Neural-network predictions:

| crystal | space group | theory | conduction spin splitting coefficient α [eV Å] |
|---|---|---|---|
| Al2(HAsO3)3 | P6_3/m | ML-r2SCAN+SOC | 0.0000 |
| LiZnCl3 | Cmc21 | ML-r2SCAN+SOC | 0.0630 |
| Rb2SnAs2O6 | P-3m1 | ML-r2SCAN+SOC | 0.0000 |
| Cs3KNa2Bi2 | P3m1 | ML-r2SCAN+SOC | 0.1660 |
| NpBr2Cl2 | Cmmm | ML-r2SCAN+SOC | 0.0000 |
| CsHfZrN3 | P2/c | ML-r2SCAN+SOC | 0.0000 |
| Ba3AlP3 | Pnma | ML-r2SCAN+SOC | 0.0000 |
| Cs2CdHgS3 | P2_1 | ML-r2SCAN+SOC | 0.0810 |
| Ba3ZnS4 | Cmmm | ML-r2SCAN+SOC | 0.0000 |
| TlAlSe2 | I4/mcm | ML-r2SCAN+SOC | 0.0000 |
| K3SnH2Cl7 | P21 | ML-r2SCAN+SOC | 0.1097 |
| Mg2GeS4 | I-42m | ML-r2SCAN+SOC | 0.0573 |